Surrogate-model predictions

When a Ca(001) coating on AlF3(11−20) (rhombohedral trifluoride type) is calculated with surrogate r2SCAN+rVV10 (remark: this method failed a lab check: a work of adhesion's change between two substrates), the W_sep is 0.7 J m-2.
We ran surrogate r2SCAN+rVV10 on rhombohedral Bi2Te3(0001) with a hexagonal Ta5N6(0001) overlayer (remark: this method failed a lab check: work of separation) and found that its W_sep is 1.74 J m-2.
We ran surrogate r2SCAN+rVV10 on a Bi(0001) coating on ZrSi2(001) (C49 type) (remark: this method has passed no lab check, and failed one on pairs that react) and found that its W_sep is 0.79 J m-2.
When monoclinic ZnSiO3(110) with a B2 TiTc(110) overlayer is calculated with surrogate r2SCAN+rVV10 (remark: this method failed a lab check: work of separation), the W_sep is 2.05 J m-2.
We ran surrogate r2SCAN+rVV10 on orthorhombic ScSi(111) with a cubic HfRu(100) overlayer and found that its W_sep is 4.24 J m-2.
We ran surrogate r2SCAN+rVV10 on P-62m TaN(10-10) on F-43m NiMnSb(100) and found that its W_sep is 3.43 J m-2.
When Pm-3m HfRu(110) on I4/mmm Pt2Si(101) is calculated with surrogate r2SCAN+rVV10, the W_sep is 3.62 J m-2.
We ran surrogate r2SCAN+rVV10 on tetragonal TlInTe2(100) with a hexagonal Sr(0001) overlayer (remark: this method failed a lab check: work of separation) and found that its W_sep is 1.27 J m-2.
We ran surrogate r2SCAN+rVV10 on P63/mmc PdTe(10-10) on Fm-3m LaP(100) (remark: this method failed a lab check: work of separation) and found that its W_sep is 0.86 J m-2.
When Pmn21 Ag3PSe4(010) on I4/mcm CsN3(100) is calculated with surrogate r2SCAN+rVV10, the W_sep is 0.35 J m-2.
When Pnma LaGaO3(100) on F-43m BeTe(100) is calculated with surrogate r2SCAN+rVV10, the W_sep is 1.51 J m-2.
We ran surrogate r2SCAN+rVV10 on cubic BaMoO3(111) with a hexagonal Mg(10-11) overlayer and found that its W_sep is 1.62 J m-2.
When Fddd TiSi2(111) on P-6m2 WN(0001) is calculated with surrogate r2SCAN+rVV10, the W_sep is 4.44 J m-2.
We ran surrogate r2SCAN+rVV10 on pyrochlore Gd2Ti2O7(100) with a SiO2(001) [I-42d] overlayer and found that its W_sep is 2.06 J m-2.
We ran surrogate r2SCAN+rVV10 on a Mo(110) coating on LaPO4(010) (monazite type) (remark: this method failed a lab check: a work of adhesion's change between two substrates) and found that its W_sep is 1.02 J m-2.
We ran surrogate r2SCAN+rVV10 on Pnma NiGe(001) on Pm-3n V3Si(100) and found that its W_sep is 3.57 J m-2.